ML-r2SCAN+rVV10 with HSE06 band edges gives interstitial H in InGaAs2 (space group I-42d) (in the growth that favours it most) (remark: further charges may be stable) a midgap formation energy of 1.7 eV. ML-r2SCAN+rVV10 gives an InGaAs2 (112) [zincblende (110)]/Si (111) junction, lattice match 3 (remark: this method failed a lab check) an ideal work of separation of 1.9 J m⁻². ML-r2SCAN with HSE06 band edges gives PdCu3 on Ge (110) (remark: this method failed a lab check) a Schottky barrier to the conduction band of 0.6 eV. ML-HSE06 predicts that the N_O defect in Na4GeO4 (space group P-1) (remark: further charges may be stable) has a (0/+1) donor level above the valence band of 1.3 eV. ML-HSE06 predicts that the V2Al5Ta3Na10O25 (001) surface (space group P4/nmm) (from the bulk band edges) has a VBM depth below vacuum of 4.9 eV. ML-r2SCAN with HSE06 band edges predicts that the Zr_Y defect in CuYO2 (space group P6_3/mmc) (in the growth environment that most promotes this defect) (remark: further charges may be stable) has a midgap formation energy of 1.7 eV. ML-r2SCAN+rVV10 predicts that monolayer GaTe on CoSi2(111) has a Wad (unrelaxed) of 0.3 J m⁻². ML-r2SCAN with HSE06 band edges gives the Cl_O defect in Ag10Si4O13 (space group P-1) (remark: further charges may be stable) a (0/+1) donor level above the valence band of 1.6 eV. ML-r2SCAN+rVV10 gives Ge10H11ClO2 (space group R3) a mh of 2.3 m0. ML-r2SCAN+rVV10 predicts that Cd(0001) on PtCoO2(01−12) (delafossite structure) (remark: this method failed a lab check) has an ideal work of separation of 1.5 J m⁻². ML-r2SCAN+rVV10 with HSE06 band edges predicts that Ti5Si3 (0001)/RbGeI3 (100), lattice match 3 (remark: this method failed a lab check) has a Schottky barrier to the conduction band of 0.6 eV. ML-r2SCAN with HSE06's shift gives a-Ge33As14Se53 (remark: a learned potential made the glass; this method failed a lab check) an estimated E_Tauc of 1.3 eV.